Neural-network predictions for real and hypothetical materials (not calculations):

At the ML-r2SCAN level, TiMgZn6 (P4/mmm) shows a bulk modulus of 90 GPa.
At the ML-r2SCAN+rVV10 level, hexagonal Nb₃AgSe₆ (P6₃/mcm, No. 193) shows a bulk modulus of 58 GPa.
At the ML-r2SCAN level, cubic TcCrTiSi (F4̄3m, No. 216) shows a bulk modulus of 202 GPa.
According to ML-r2SCAN, Fe4Co4Mg (C2/m) has a bulk modulus of 162 GPa.
At the ML-r2SCAN level, rhombohedral barium hexafluoropalladate(IV) (R3̄, No. 148) shows a bulk modulus of 46.8 GPa.
At the ML-r2SCAN+rVV10 level, orthorhombic TiTlLi₃Se₄ (Pnma, No. 62) shows a bulk modulus of 25.0 GPa.
At the ML-r2SCAN level, trigonal WPdBaO₆ (P312, No. 149) shows a bulk modulus of 98 GPa.
According to ML-r2SCAN, orthorhombic Cu₄NdSi₂ (Cmmm, No. 65) has a bulk modulus of 127 GPa.